Crystal; Space group; Functional; Heat of formation [eV atom⁻¹]
Ni3Ga2Ge; P-6m2; ML-r2SCAN; -0.3
Ba2Sr3Ta6Rh3O23; P4_2/mnm, No. 136; ML-r2SCAN; -2.8